triclinic Mg₂(STe₃)(STe₄) (space group P-1) was studied in ML-DFT (r2SCAN), where its effective hole mass equals 0.76 m0. rhombohedral Cs₃BaIn₂As₃O₁₀ (space group R32) was studied in ML-r2SCAN, averaged at 300 K, over all directions, where its direction-averaged hole mass equals 3.7 m0. Within ML-DFT (r2SCAN), orthorhombic LiHgLaS₃ (space group Pnma) is found to have an effective hole mass of 1.41 m0. triclinic Mg₂ZrZn₅Te₆Se₃ (space group P-1) was studied in ML-HSE06 with spin-orbit coupling where it matters, averaged at 300 K, over all directions, where its direction-averaged hole mass from HSE06 equals 0.52 m0.